Estimates from a network trained on simulations:

Task: estimate the ML-r²SCAN result for Y$_6$Mg$_2$Al (Immm).
Answer: largest intraband plasma frequency 1.60 eV

Q: What does ML-r²SCAN give for Zn$_4$CuSi (I422)?
A: The largest intraband plasma frequency is 7.80 eV.

Q: What does ML-r²SCAN give for NbPt$_9$Zn$_2$ (P4/mmm)?
A: The largest intraband plasma frequency is 4.33 eV.

Q: What does ML-r²SCAN give for Sc$_2$CoZn$_3$ (R-3m)?
A: The largest intraband plasma frequency is 4.21 eV.

Q: What does ML-r²SCAN give for TiFeIrZn (I-4m2)?
A: The largest intraband plasma frequency is 2.44 eV.

Task: estimate the ML-r²SCAN result for CaZn11 (I41/amd).
Answer: largest intraband plasma frequency 4.41 eV

Q: What does ML-r²SCAN give for BaY2ScRu (P4/mmm)?
A: The largest intraband plasma frequency is 2.77 eV.

Q: What does ML-r²SCAN give for LiSi48Pd8Ru7 (Amm2)?
A: The largest intraband plasma frequency is 2.86 eV.